By comparison, the ML-estimated average volume per atom of H6 N2 O4 P6 Zn1 is 14.71 Å³ per atom.
By comparison, the ML-estimated average volume per atom of O7 S2 V2 is 12.53 Å³ per atom.
By comparison, the ML-estimated average volume per atom of F4 Ga1 Li1 is 10.36 Å³ per atom.
By comparison, the ML-estimated average volume per atom of CdH6Ge5N3O2Cl3 (C2/c) is 15.89 Å³ per atom.
By comparison, the ML-estimated average volume per atom of B2 Cu3 Dy1 is 12.50 Å³ per atom.
By comparison, the ML-estimated average volume per atom of La1 Mg1 Ni1 is 22.5 Å³ per atom.
By comparison, the ML-estimated average volume per atom of SiBiSe3 is 27.2 Å³ per atom.
By comparison, the ML-estimated average volume per atom of Rb2KSc0.9859Sr0.0141F6 (Fm-3m, No. 225) is 18.36 Å³ per atom.